# Estimates from a network trained on simulations for real and hypothetical materials

When amorphous (TeO2)0.59(CaO)0.41 is calculated with ML-r2SCAN with HSE06's shift (remark: a learned potential made the glass; this method failed a lab check), the predicted Tauc gap is 3.84 eV.

When amorphous (Al2O3)0.471(TiO2)0.338(ZrO2)0.191 is calculated with ML-r2SCAN with HSE06's shift (remark: a learned potential made the glass; this method failed a lab check), the predicted Tauc gap is 4.38 eV.

When amorphous Cr36Ta27Hf20Ca17 oxide is calculated with ML-r2SCAN with HSE06's shift (remark: a learned potential made the glass; this method failed a lab check), the predicted Tauc gap is 4.06 eV.

When amorphous (ZrO2)0.788(Al2O3)0.212 is calculated with ML-r2SCAN with HSE06's shift (remark: a learned potential made the glass; this method failed a lab check), the predicted Tauc gap is 5.26 eV.

When amorphous Si0.73Ge0.27O0.8N0.8 is calculated with ML-r2SCAN with HSE06's shift (remark: a learned potential made the glass; this method failed a lab check), the predicted Tauc gap is 4.31 eV.

We ran ML-r2SCAN with HSE06's shift on amorphous (Bi2O3)0.538(BaO)0.462 (remark: a learned potential made the glass; this method failed a lab check) and found that its predicted Tauc gap is 3.02 eV.

When amorphous Zr82Si18 oxynitride with 12% N is calculated with ML-r2SCAN with HSE06's shift (remark: a learned potential made the glass; this method failed a lab check), the predicted Tauc gap is 4.13 eV.

When amorphous P0.62Sr0.25La0.13O1.402N0.395 is calculated with ML-r2SCAN with HSE06's shift (remark: a learned potential made the glass; this method failed a lab check), the predicted Tauc gap is 5.51 eV.